# Neural-network predictions for possibly hypothetical materials (not simulated directly)

* (0001)-oriented Cl1 Ga1 S1 Se1 Te1 Ti1 surface [P3̄m1, #164]: ML-r2SCAN+D4 work function 6.11 eV
* Cu1 Se4 Si1 Zr1 [Cm, #8]: ML-r2SCAN (remark: without LO-TO splitting) highest zone-center phonon 441 cm⁻¹
* (110)-oriented Ca1 Fe1 Ta1 surface [Imma, #74]: ML-r2SCAN surface energy 1.16 J/m²
* Br4 F2 K2 W1 [I4̄m2, #119]: ML-r2SCAN+U+rVV10 estimated band gap 1.95 eV
* amorphous Ta56Zr23N18Si3 at 2.987 g/cm³: ML-r2SCAN+rVV10 (remark: a learned potential made the glass) formation energy -0.15 eV/atom
* B4 Hf3 Zn1 [R3̄m, #166]: ML-r2SCAN estimated band gap 0.00 eV
* Sc6As4Pt3S22 [Pbca]: ML-r2SCAN+rVV10 formation energy -1.10 eV per atom
* InP/AlSb on In0.75Ga0.25As(001): ML-HSE06+SOC (remark: this method failed a lab check) electron barrier from the first layer into the second 0.75 eV
* Cr2 H9 Li4 O9 S4 [P2₁, #4]: ML-r2SCAN+U (remark: without LO-TO splitting) highest zone-center phonon 3688 cm⁻¹
* Mn1 Ni1 Ta4 [I422, #97]: ML-r2SCAN plasma frequency 2.72 eV
* B2 Cr1 Fe1 O6 [P4̄, #81]: ML-r2SCAN+U bulk modulus 225 GPa
* amorphous Ga40Si23S28Se9: ML-HSE06 (remark: a learned potential made the glass) estimated gap without tail states 2.28 eV
* CaAsP [C2]: ML-r2SCANh formation energy -0.88 eV per atom
* In1 Pt2 Zr2 [P4/mbm, #127]: ML-r2SCAN plasma frequency 4.10 eV
* interface between BeAu and BP (001): ML-r2SCAN with HSE06 band edges (remark: this method failed a lab check) electron barrier 1.18 eV
* InAs₁₋ₓSbₓ (x = 0.125)/In₀.₈₇₅Al₀.₁₂₅As₀.₅Sb₀.₅ heterostructure, strained to In₀.₆₈₇₅Ga₀.₃₁₂₅As (001): ML-HSE06+SOC (remark: this method failed a lab check) hole barrier from the first layer into the second -0.29 eV
* Ni2 O8 Sr1 V2 [R3̄, #148]: ML-PBEsol+U (remark: without LO-TO splitting) highest zone-center phonon 926 cm⁻¹
* film of K₂Pt (111) [Fm3̄m] on CdSe (101̄0) [P6₃mc], fit 2: ML-r2SCAN+rVV10 with HSE06 band edges valence offset (film less substrate) 0.80 eV
* Lu (0001) [P6₃/mmc]/LaAlO₃ (110) [Pm3̄m] interface: ML-r2SCAN+rVV10 (remark: this method failed a lab check) work of separation 2.24 J/m²
* Sc9BiP8 [Cm]: ML-r2SCAN+rVV10 estimated band gap 0.00 eV
* InNb(PO4)2 [C2/c]: ML-r2SCAN and HSE06 electronic permittivity 3.38
* Mg2 P2 Sr6 Te5 [R3̄m, #166], V_Te⁰ defect, μ_Te at the Te-rich limit: ML-r2SCAN+rVV10 formation energy 4.57 eV
* Al3 Li1 Na1 Sb1 Te4 [Imm2, #44]: ML-r2SCAN+rVV10 hole mass 0.69 m_e
* NiAsO2 [P1]: ML-r2SCAN+U bulk modulus 75 GPa
* (010)-oriented CrC₆H₂O₄N₂·2H₂O surface [P1̄, #2], from the bulk band edges: ML-HSE06 ionization energy 5.67 eV
* amorphous (Ta₂O₅)₀.₃₉₉(GeO₂)₀.₄₉(SrO)₀.₁₁₂: ML-r2SCAN with HSE06's shift (remark: a learned potential made the glass; this method failed a lab check) estimated Tauc gap 4.93 eV
* P42/mnm FeF2(110) on P4/ncc Sr3SiO5(110): ML-r2SCAN+rVV10 with HSE06 band edges valence offset (film less substrate) 0.57 eV
* interface between NiAl and CdS (101̄0): ML-r2SCAN interface energy 1.08 J/m²
* ZrB12 on CdS(10-10): ML-r2SCAN interface energy 1.38 J/m²
* Mo (100)–monolayer WS₂ interface: ML-r2SCAN+rVV10 unrelaxed work of separation 1.90 J/m²
* amorphous Sb15Ga4Si2Se79: ML-r2SCAN+D3 (remark: a learned potential made the glass) formation energy -0.08 eV/atom
* Ac2 Ga6 Mg3 Mn4 [C2/m, #12]: ML-r2SCAN estimated band gap 0.00 eV